Crystal; Method; Remark; Static dielectric constant ε_0
barium gallium indium oxide glass (Ga/(Ba+Ga+In) = 0.13, In/(Ba+Ga+In) = 0.08); ML-r²SCAN; a learned potential made the glass; 17.0